Estimated by a model fitted to DFT

zinc-blende GaP [F-43m], S on P's site next to interstitial Cr | ML-HSE06 hybrid DFT | pairing energy (positive if bound) for (S_P–Cr_i)^1+ from S_P^1+ + Cr_i^0 0.25 eV
monoclinic ZrO2 [P21/c], Hf on Zr's site next to Te on O's site | estimated HSE06 hybrid DFT | pairing energy (positive if bound) for (Hf_Zr–Te_O)^2- from Hf_Zr^0 + Te_O^2- 0.26 eV
HfO2 [Pca21], W on Hf's site next to W on Hf's site | surrogate HSE06 hybrid DFT | pairing energy (positive if bound) for (W_Hf–W_Hf)^6- from W_Hf^3- + W_Hf^3- -0.42 eV
C [Fd-3m], Be on C's site next to interstitial Cl | ML-HSE06 hybrid DFT (remark: shallow levels aren't counted) | trap depth Ec − Et (1+/0) 4.03 eV
C-type scandia, beryllium–strontium complex (Be_Sc–Sr_Sc) | ML-estimated HSE06 hybrid DFT | pairing energy (positive if bound) for neutral defects 1.63 eV
cubic zinc selenide [F-43m], zinc-vacancy-assisted migration of zinc-site hafnium, zinc-blende, q = -2 | estimated r2SCAN meta-GGA | migration barrier 1.68 eV
cubic BAs [F-43m], Lu on B's site next to Sr on B's site | ML-predicted HSE06 hybrid DFT (remark: shallow levels aren't counted) | trap level Et − Ev (1+/0) 0.67 eV
monoclinic IGZO [P2/m], gallium–zinc complex (Ga_O–Zn_i), compositionally ordered alloy | surrogate HSE06 hybrid DFT | pairing energy (positive if bound) for (Ga_O–Zn_i)^7+ from Ga_O^5+ + Zn_i^2+ -2.1 eV
α-aluminum oxide, lithium–lutetium complex (Li_Al–Lu_Al) | ML-predicted HSE06 hybrid DFT | pairing energy (positive if bound) for (Li_Al–Lu_Al)^1+ from Li_Al^1+ + Lu_Al^0 0.69 eV
4H-silicon carbide [P63mc], bismuth–carbon complex (Bi_Si–C_i) | estimated HSE06 hybrid DFT (remark: shallow levels aren't counted) | trap level Et − Ev (0/1−) 1.87 eV
zinc-blende Si0.5Ge0.5, magnesium–vacancy complex (Mg_Ge–V_Ge), compositionally ordered alloy | ML-predicted HSE06 hybrid DFT | pairing energy (positive if bound) for Fermi level at the conduction band minimum -0.06 eV
hexagonal gallium nitride [P63mc], gallium-vacancy-assisted migration of gallium-site manganese, wurtzite, q = -4 | ML-estimated r2SCAN meta-GGA | migration barrier 2.12 eV